Output of a DFT surrogate for materials that may not exist (not first-principles results)

an ML model of the study of adsorption in HSE06+D4 (starting from r²SCAN's structures) gives a (102)-oriented surface of orthorhombic MnFe₂B₃ (Pmma) an adsorption energy ΔE_H calculated with HSE06+D4 of -0.59 eV.
ML-RPBE gives a (103)-oriented surface of tetragonal YNi₂Sn₂ (I4/mmm) an Ead of H using RPBE of 0.01 eV.
an ML model of the study of adsorption in HSE06 (starting from r²SCAN's structures) gives a (201̄)-oriented surface of monoclinic Y₂PdSn₂ (C2/m) an Ead of H using HSE06 of -0.13 eV.
an ML model of the study of adsorption in HSE06+D4 (starting from r²SCAN's structures) predicts that a (112)-oriented surface of orthorhombic W₂FeB₂ (Immm) has an adsorption energy ΔE_O calculated with HSE06+D4 of -1.37 eV.
an ML model of the study of adsorption in HSE06 (starting from r²SCAN's structures) predicts that a (201̄)-oriented surface of monoclinic Ag₂TaV₂Se₆ (C2/m) has an Ead of H using HSE06 of 0.51 eV.
ML-RPBE gives the (100) surface of Ti3V2Bi3 (Amm2) an Ead of H using RPBE of -0.78 eV.
ML-RPBE predicts that a (001)-oriented surface of tetragonal AlFe₂Sn₄Pd₂Au (P4/mmm) has an Ead of S using RPBE of -0.11 eV.
an ML model of the study of adsorption in HSE06+D4 (starting from r²SCAN+rVV10's structures) predicts that the (0001) surface of Sb2Sn3Te6 (R-3m) has an adsorption energy ΔE_H calculated with HSE06+D4 of 1.14 eV.
ML-r²SCAN gives a (110)-oriented surface of tetragonal GdAu₂ (I4/mmm) a H adsorption energy (r2SCAN) of -0.08 eV.
ML-RPBE predicts that a (101̄0)-oriented surface of hexagonal Hf₃Te₄ (P6₃/m) has an Ead of Cl using RPBE of -2.77 eV.
ML-r²SCAN predicts that the (110) surface of Ti2In3 (C2/m) has an O adsorption energy (r2SCAN) of -2.08 eV.
ML-RPBE gives a (110)-oriented surface of cubic CaPd₂Sn (Fm3̄m) a RPBE-calculated adsorption energy E_ads for CO of -0.86 eV.
an ML model of the study of adsorption in HSE06 (starting from r²SCAN+rVV10's structures) gives the (101) surface of Fe2VSe3 (P21/m) a CO adsorption energy (HSE06) of -0.38 eV.
an ML model of the study of adsorption in HSE06+D4 (starting from r²SCAN+rVV10's structures) predicts that a (110)-oriented surface of monoclinic KGe₃N₃ (C2/m) has an adsorption energy ΔE_S calculated with HSE06+D4 of -0.83 eV.
an ML model of the study of adsorption in HSE06+D4 (starting from r²SCAN+rVV10's structures) predicts that a (101̄0)-oriented surface of hexagonal SrV₂Fe₃BO₁₁ (P6₃/mmc) has an adsorption energy E_ads of CO calculated using HSE06 with the D4 dispersion correction of -0.83 eV.
ML-RPBE gives a (101̄1)-oriented surface of rhombohedral Er₂In₆Ga₆Fe₁₁Pd₁₀ (R3̄m) an Ead of H using RPBE of -0.36 eV.
an ML model of the study of adsorption in HSE06+D4 (starting from r²SCAN's structures) gives the (331) surface of Pd3Zr3Al2 (F-43m) an adsorption energy E_ads of HCOO calculated using HSE06 with the D4 dispersion correction of -3.82 eV.
an ML model of the study of adsorption in HSE06 (starting from r²SCAN's structures) gives a (100)-oriented surface of monoclinic BaPd₂SnS₄ (C2) a CO adsorption energy (HSE06) of -0.71 eV.
ML-RPBE gives the (101) surface of Al2MnO3 (I4/mmm) an Ead of N using RPBE of -0.27 eV.
an ML model of the study of adsorption in HSE06+D4 (starting from r²SCAN's structures) predicts that a (100)-oriented surface of cubic ZrSn (Fm3̄m) has an adsorption energy ΔE_O calculated with HSE06+D4 of -0.83 eV.
ML-RPBE gives a (170)-oriented surface of orthorhombic TbBGa₂ (Cmcm) an Ead of S using RPBE of -1.96 eV.
ML-r²SCAN predicts that a (011̄8)-oriented surface of rhombohedral BaNiGe₂ (R3̄m) has a S adsorption energy (r2SCAN) of -1.88 eV.
ML-r²SCAN predicts that the (100) surface of Sr3ZnN (Pm-3m) has an energy of adsorption of COOH (r²SCAN meta-GGA) of -2.38 eV.
ML-RPBE predicts that a (101)-oriented surface of monoclinic Na₅PaO₅ (C2/m) has an Ead of H using RPBE of 0.21 eV.
ML-RPBE gives a (011̄8)-oriented surface of rhombohedral Pt₃Ba₁₃Zn₁₆ (R3m) an Ead of H using RPBE of -0.40 eV.
ML-r²SCAN gives a (101̄)-oriented surface of monoclinic YW₂O₆ (C2/m) a S adsorption energy (r2SCAN) of -1.04 eV.
ML-RPBE gives a (101̄1)-oriented surface of hexagonal LiBaSb (P6₃/mmc) an Ead of C using RPBE of 4.20 eV.
ML-RPBE gives a (010)-oriented surface of orthorhombic Bi₄CO₄ (Cmc2₁) a RPBE-calculated adsorption energy E_ads for CH₃ of 1.22 eV.
an ML model of the study of adsorption in HSE06+D4 (starting from r²SCAN's structures) predicts that a (011̄2)-oriented surface of rhombohedral ordered PdIn₀.₇₅Al₀.₂₅ (R3) has an adsorption energy ΔE_O calculated with HSE06+D4 of 0.28 eV.
an ML model of the study of adsorption in HSE06+D4 (starting from r²SCAN's structures) gives a (0001)-oriented surface of rhombohedral Pd₂Te₃ (R3̄m) an adsorption energy ΔE_H calculated with HSE06+D4 of 0.43 eV.
an ML model of the study of adsorption in HSE06 (starting from r²SCAN's structures) predicts that a (021)-oriented surface of orthorhombic UGe (Cmcm) has an Ead of H using HSE06 of -0.31 eV.
an ML model of the study of adsorption in HSE06+D4 (starting from r²SCAN's structures) predicts that a (001)-oriented surface of tetragonal Nb₈Al₄Ge₃Au₂C₆ (P4/nmm) has an adsorption energy ΔE_S calculated with HSE06+D4 of -0.54 eV.